Machine-learning estimates, not calculations

## P42/mnm IrO2(100) on I4/m Ti4O5(001)
surrogate r2SCAN+rVV10 results
ideal work of separation: 4.43 J/m2

## calcium hydride chloride (001)/zinc aluminum selenide (100) interface
surrogate r2SCAN+rVV10 results
ideal work of separation: 0.21 J/m2

## copper(111)/CdZnTe<sub>2</sub>(100) [zincblende (110)] interface
surrogate r2SCAN+rVV10 results
remark: this method failed a lab check: work of separation
ideal work of separation: 1.17 J/m2

## Zr<sub>9</sub>S<sub>2</sub>(001)/zirconium nitride (100) interface
surrogate r2SCAN+rVV10 results
ideal work of separation: 2.86 J/m2

## Pm-3m HoRh(110) on Pm-3m LaAlO3(110)
surrogate r2SCAN+rVV10 results
remark: this method failed a lab check: work of separation
ideal work of separation: 1.81 J/m2

## zirconium nitride (100)/tin dioxide (101) interface
surrogate r2SCAN+rVV10 results
remark: this method failed a lab check: work of separation
ideal work of separation: 2.9 J/m2

## Fm-3m ThGe(100) on Cmcm TiSi2(001)
surrogate r2SCAN+rVV10 results
ideal work of separation: 1.9 J/m2

## Ti<sub>2</sub>InN(0001)/Ti<sub>8</sub>C<sub>5</sub>(0001) interface
surrogate r2SCAN+rVV10 results
ideal work of separation: 5.73 J/m2

## calcium(100)/cadmium cyanamide (01-12) interface
surrogate r2SCAN+rVV10 results
remark: this method failed a lab check: work of separation
ideal work of separation: 1.46 J/m2

## cadmium(0001) bonded to Sc-ended scandium diboride (11−21) (aluminium diboride structure)
surrogate r2SCAN+rVV10 results
remark: this method has passed no lab check, and failed one on pairs that react
ideal work of separation: 1.55 J/m2

## nickel arsenide (10-10)/trinickel diselenide (01-12) interface
surrogate r2SCAN+rVV10 results
ideal work of separation: 1.08 J/m2

## niobium arsenide (001)/Nb<sub>3</sub>Pt(100) interface
surrogate r2SCAN+rVV10 results
ideal work of separation: 4.64 J/m2

## ditungsten carbide (010)/lead bromide (001) interface
surrogate r2SCAN+rVV10 results
remark: this method failed a lab check: work of separation
ideal work of separation: 1.39 J/m2

## iridium(111) bonded to MoN-ended molybdenum mononitride (11−20) (δ-MoN structure)
surrogate r2SCAN+rVV10 results
remark: this method has passed no lab check, and failed one on pairs that react
ideal work of separation: 4.18 J/m2

## trinickel phosphide (100)/scandium digermanide (010) interface
surrogate r2SCAN+rVV10 results
ideal work of separation: 3.21 J/m2

## LaMg<sub>3</sub>(110)/zinc tin antimonide (110) interface
surrogate r2SCAN+rVV10 results
remark: this method failed a lab check: work of separation
ideal work of separation: 1.64 J/m2

## nickel nitride (0001)/zirconium nitride (100) interface
surrogate r2SCAN+rVV10 results
ideal work of separation: 3.23 J/m2

## AlTi<sub>4</sub>N<sub>3</sub>(0001)/TiPtSn(110) interface
surrogate r2SCAN+rVV10 results
remark: this method failed a lab check: work of separation
ideal work of separation: 4.06 J/m2

## ditungsten carbide (101)/PdHg(110) interface
surrogate r2SCAN+rVV10 results
ideal work of separation: 2.9 J/m2

## R32 Ni3Se2(10-11) on Im-3m Fe(100)
surrogate r2SCAN+rVV10 results
ideal work of separation: 2.51 J/m2

## ZrNi<sub>3</sub>(10-10)/Nb<sub>3</sub>S<sub>4</sub>(11-20) interface
surrogate r2SCAN+rVV10 results
ideal work of separation: 2.2 J/m2

## Pm-3m ScAl3(100) on Pa-3 RuTe2(100)
surrogate r2SCAN+rVV10 results
remark: this method failed a lab check: work of separation
ideal work of separation: 1.54 J/m2

## Mo<sub>3</sub>Te<sub>4</sub>(10-11)/aluminum(111) interface
surrogate r2SCAN+rVV10 results
ideal work of separation: 0.95 J/m2

## rhenium(10-11)/molybdenum(110) interface
surrogate r2SCAN+rVV10 results
ideal work of separation: 5.91 J/m2

## iron(II,III) oxide (111)/tantalum diboride (0001) interface
surrogate r2SCAN+rVV10 results
ideal work of separation: 3.28 J/m2

## lanthanum bismuthide (100)/nickel ditelluride (0001) interface
surrogate r2SCAN+rVV10 results
ideal work of separation: 0.85 J/m2

## BaCu<sub>2</sub>Se<sub>2</sub>(001)/RbTmO<sub>2</sub>(10-14) interface
surrogate r2SCAN+rVV10 results
ideal work of separation: 0.93 J/m2

## YCu<sub>5</sub>(10-10)/RbSmSe<sub>2</sub>(10-11) interface
surrogate r2SCAN+rVV10 results
remark: this method failed a lab check: work of separation
ideal work of separation: 1.05 J/m2

## I4/mcm Ta2Ni(110) on Pm-3m CsAu(110)
surrogate r2SCAN+rVV10 results
remark: this method failed a lab check: work of separation
ideal work of separation: 1.82 J/m2

## Rh(001) on B-ended Ta2B(001) (CuAl2 structure)
surrogate r2SCAN+rVV10 results
remark: this method has passed no lab check, and failed one on pairs that react
ideal work of separation: 5.63 J/m2

## iridium(001) bonded to tungsten trioxide (010) (monoclinic tungsten trioxide structure)
surrogate r2SCAN+rVV10 results
remark: this method failed a lab check: a work of adhesion's change between two substrates
ideal work of separation: 0.78 J/m2

## bismuth(0001) bonded to Co-ended cobalt monosilicide (111) (FeSi structure)
surrogate r2SCAN+rVV10 results
remark: this method has passed no lab check, and failed one on pairs that react
ideal work of separation: 0.99 J/m2